Approximate values: calculated results with some random noise added.

Property: energy of an interstitial in bulk Si0.75Ge0.25 relative to the main interface site; system: an interstitial F atom at the Si0.75Ge0.25-on-Si(110) interface (1.19×10¹⁴ per cm²) (remark: the alloy is an ordered stand-in); approximate r2SCAN value: 0.03 eV.
[approximate HSE06] The E_bind (neutral pair from neutral constituents, energy released on pairing) for a substitutional aluminum dopant adjacent to a substitutional arsenic dopant (AlC–AsC) in diamond (C) is about 4.4 eV.
As for interstitial H at the Ge/Si(001) interface (1.69×10¹⁴ per cm²), the interface segregation energy E_seg with respect to bulk Ge with approximate HSE06 comes out at about -0.26 eV.
Based on approximate r2SCAN, the activation barrier for 3D migration (upper bound) for boron hopping between interstitial positions in tetragonal ZrO2 (q=+3) (remark: With this defect the whole of the smaller supercell can distort from the tetragonal structure, and fall in r2SCAN by 0.2 eV) is estimated at about 1.88 eV.
Result for TaNi2(001) [I4/mmm]/HoTe(100) [Fm-3m], approximate r2SCAN+rVV10 level, work of interfacial separation: 2.4 J m⁻².
For the interface of Al0.25Ga0.75As0.8125P0.1875 with GaAs, (001) orientation, at the in-plane lattice constant of GaAs0.8125P0.1875, the valence band lineup (first layer measured from the second layer) at the approximate HSE06 + spin-orbit coupling level of theory is about -0.2 eV.
